Approximate values from a learned model for materials that may not exist.

ML-r²SCAN run on CrMg2Ir (P4/mmm) finished: degree of transport spin polarisation = 14 %